The following values are all machine-learning estimates of the named functional's results, rather than calculations or measurements. Some random noise has been added.

Surrogate r2SCAN predicts the interface segregation energy (referenced to the dopant inside the semiconductor, negative if the best interface site attracts it) for MoNi3 on Si(110) with interstitial vanadium at the interface (remark: an idealized interface) to be about -2.14 eV.
We report the surrogate r2SCAN segregation energy per atom (most stable interface position minus a position inside the semiconductor) for the amorphous Tb2O3/Si(001) interface with one Bi atom in place of a host Si atom (remark: an idealized interface; a learned potential made the glass) as about -0.9 eV.
Going by surrogate r2SCAN, the segregation energy (negative when the best interface site is more stable than a site inside the semiconductor) for Zn occupying one Ge site sitting between the V5Si3 film and the Ge(001) surface (remark: an idealized interface) should be about -0.8 eV.
Turning to interstitial H at the interface of SiGe(001) with an overlayer of Rh2Ge (Co2Si type) (remark: an idealized interface), the surrogate r2SCAN interface segregation energy (lowest-energy interface site minus semiconductor bulk site) amounts to about -1.23 eV.
For the Mg_Si substitutional defect at the interface that Si(110) forms with Pb (fcc) (remark: an idealized interface), the segregation energy per atom (most stable interface position minus a position inside the semiconductor) expected from surrogate r2SCAN is about -2.0 eV.
As for one Ru atom in an interstitial position at the junction of amorphous Al2Ti2O7 and Si(001) (remark: an idealized interface; a learned potential made the glass), the interface segregation energy (lowest-energy interface site minus semiconductor bulk site) with surrogate r2SCAN comes out at 0.08 eV.
Surrogate r2SCAN puts the solute segregation energy (energy with the dopant at its preferred interface site less that with it in the semiconductor) for the amorphous Y0.6B0.4O1.5/Si(001) interface with an interstitial O atom (remark: an idealized interface; a learned potential made the glass) at about -1.3 eV.
Evaluating the segregation energy (best interface site versus semiconductor bulk, negative values favour pile-up) for the Fe_i defect placed at the TaAl3-on-Si(001) interface (remark: an idealized interface) with surrogate r2SCAN gives -1.94 eV.
The value we adopt for the surrogate r2SCAN interface segregation energy (lowest-energy interface site minus semiconductor bulk site) of one Sc atom in an interstitial position at the interface of Si(001) with an overlayer of amorphous SiO1.22N0.52 (remark: an idealized interface; a learned potential made the glass) is -1.7 eV.
Result for interstitial Zn sitting between the Gd5Si3 (relaxed from COD 1533596) film and the Si(111) surface (remark: an idealized interface), surrogate r2SCAN level, dopant segregation energy (best interface site relative to the semiconductor interior, negative if the interface is preferred): -2.2 eV.
For the segregation energy per dopant atom for an interface between amorphous Lu2O3 and Ge(001) containing the Li_i defect (remark: an idealized interface; a learned potential made the glass), the surrogate r2SCAN value is -1.8 eV.
In surrogate r2SCAN, the segregation energy per atom (most stable interface position minus a position inside the semiconductor) associated with interstitial H placed at the Hf3Ge2-on-Si(001) interface (remark: an idealized interface) is -0.86 eV.
